Crystal  Space group  Method  Electron effective mass [m_e]
ordered RbCaBr1.5Cl1.5  No. 62  ML-r2SCAN+rVV10  0.42
Ca2IClF2  P4mm  ML-r2SCAN+rVV10  0.77
Nd3NiInSe7  No. 2  ML-r²SCAN  4.6
C5H3BrZrHf2O2  Pbcm  ML-r2SCAN+rVV10  1.25